These calculated values have been blurred a little, so none is exact

When a barium atom occupying a hafnium site beside an aluminum atom occupying a hafnium site in monoclinic HfO2 is calculated with approximate HSE06, the binding energy (positive if they attract) (Al_Hf(-1) + Ba_Hf(-2) → Al_Hf–Ba_Hf(-3)) is 0.92 eV.
When Zr(Y) diffusing via V(Y) [-2] in YOF [R-3m] (rhombohedral) is calculated with approximate r2SCAN (remark: In r2SCAN the search met a form with two or more host atoms on other elements' sites, 3.0 eV under the path's top), the rate-limiting migration barrier (within the (0 0 1) plane) is 3.9 eV.
When the Ca vacancy next to O at a site normally held by F in fluorite CaF2 is calculated with approximate HSE06 (remark: O_F–v_Ca(+1) can rearrange into a lower defect; the host may rearrange around O_F–v_Ca(+1); the host may rearrange around O_F–v_Ca(-1); O_F–v_Ca can rearrange into a lower defect), the +1/-1 charge-state transition energy above the VBM is 1.96 eV.
We ran approximate HSE06 on substitutional aluminum on the silicon sublattice in hafnon (HfSiO4) and found that its transition level above valence band (0/-1) is 0.69 eV.
When a Ga atom occupying a Ge site next to an In atom occupying a Ge site in diamond-cubic Ge is calculated with approximate HSE06, the binding energy associated with Ga_Ge(-1) + In_Ge(-1) + 2 h⁺ → Ga_Ge–In_Ge(0) is 0.06 eV.
We ran approximate r2SCAN on Au_i(+1) in GaN (wurtzite) and found that its migration energy (within the (0 0 1) plane) is 1.08 eV.
We ran approximate HSE06 on F on O's site next to La on Zr's site in HfZrO4 [Pc] (an ordered alloy) and found that its energy lowering upon pairing, F_O(+1) + La_Zr(-1) → F_O–La_Zr(0) is 0.35 eV.
When Hf substituting for Zr and the Si_Zr substitutional defect on neighbouring sites in m-ZrO2 is calculated with approximate HSE06, the binding energy (positive if they attract) (Hf_Zr(0) + Si_Zr(+1) → Hf_Zr–Si_Zr(+1)) is 0.17 eV.
We ran approximate HSE06 on Al on Ga's site next to Zn on Ga's site in crystalline InGaZnO4, with Ga and Zn ordered in rows and found that its complex binding energy for total charge -1 is -0.11 eV.
We ran approximate HSE06 on F on O's site next to Hf on Al's site in rhombohedral LaAlO3 [R-3c] and found that its complex binding energy, F_O(+1) + Hf_Al(+1) + e⁻ → F_O–Hf_Al(+1) is -0.43 eV.
When the C_As-Zn_Ga pair in zinc-blende GaAs is calculated with approximate HSE06, the binding energy with the Fermi level at the valence band's top is -0.65 eV.
When a Si atom occupying an Al site paired with an Al vacancy in wurtzite AlN is calculated with approximate HSE06, the ε(0/-1) referenced to the valence band edge is 2.41 eV.
When a Hf_Al substitution beside fluorine in place of one oxygen atom in α-Al2O3 is calculated with approximate HSE06 (remark: some electrons of F_O–Hf_Al(-3) may be the host's own), the -2/-3 charge-state transition energy above the VBM is 7.88 eV.
When the As_Si-Hf_Si pair in quartz (SiO2) [P3221] is calculated with approximate HSE06 (remark: As_Si–Hf_Si(-1) has rearranged away from the named sites; the host may rearrange around As_Si–Hf_Si(-1)), the +1/-1 charge-state transition energy above the VBM is 3.71 eV.
When B on interstitial sites, q = +3 in Sc2O3 [Ia-3] (bixbyite) is calculated with approximate r2SCAN, the migration enthalpy (in all three dimensions) is 2.02 eV.
We ran approximate HSE06 on a nearest-neighbor pair of a Hf atom occupying an Y site and a Ca atom occupying an Y site in cubic Y2O3 and found that its neutral binding energy is 5.17 eV.
We ran approximate HSE06 on the O interstitial in the first coordination shell of Si on the In sublattice in cubic In2O3 and found that its binding energy of the -1 complex is 1.26 eV.
We ran approximate HSE06 on the V_B-H_i pair in cubic BAs [F-43m] and found that its pair binding energy (v_B(-1) + H_i(0) → v_B–H_i(-1)) is 2.85 eV.
We ran approximate HSE06 on interstitial Hf atoms, q = 0 in C (diamond-cubic) and found that its rate-limiting migration barrier (in all three dimensions) is 3.63 eV.
When a complex of a V_Ga vacancy and the P vacancy in zinc-blende GaP [F-43m] is calculated with approximate HSE06 (remark: v_Ga can rearrange into a lower defect; v_P can rearrange into a lower defect), the complex binding energy, v_Ga(-3) + v_P(+1) → v_Ga–v_P(-2) is 2.6 eV.
When B substituting for Si paired with C at a Si site in zinc-blende SiGe [F-43m] (an ordered alloy) is calculated with approximate HSE06 (remark: B_Si–C_Si(-1) can rearrange into a lower defect; B_Si(-1) can rearrange into a lower defect; C_Si(0) can rearrange into a lower defect), the Fermi-level-dependent binding energy at the conduction band's bottom is -0.22 eV.
When a vacant Zn site adjacent to the In_Zn substitutional defect in zinc-blende ZnSe is calculated with approximate HSE06 (remark: the host may rearrange around In_Zn–v_Zn(+1)), the +1/0 thermodynamic level (from VBM) is 0.16 eV.
We ran approximate r2SCAN on Zn in interstitial configuration in charge state 0 in SnO (tetragonal) and found that its migration barrier (within the (0 0 1) plane) is 0.29 eV.
We ran approximate HSE06 on a single B atom replacing Si with the S_C substitutional defect as its nearest neighbour in 4H-SiC and found that its neutral complex dissociation energy is 4.33 eV.